Surrogate-model predictions

4H-SiC, extra Cl atom between lattice sites in the first coordination shell of C substituting for Si by ML-estimated HSE06 -> fixed-charge binding energy (q = -1) 0.92 eV
monoclinic HfO2 (P21/c), P on Hf's site next to interstitial F by ML-HSE06 (remark: shallow levels aren't counted) -> -2/-4 charge-state transition energy above the VBM 5.31 eV
alpha-Al2O3 (R-3c), Re on Al's site next to Si on Al's site by ML-estimated HSE06 -> binding energy (positive if they attract) (Re_Al(+4) + Si_Al(+1) → Re_Al–Si_Al(+5)) -1.77 eV
baddeleyite (ZrO2), Si-on-Zr substitution in the first coordination shell of H at an interstitial site by estimated HSE06 -> pair binding energy at total charge -1 1.48 eV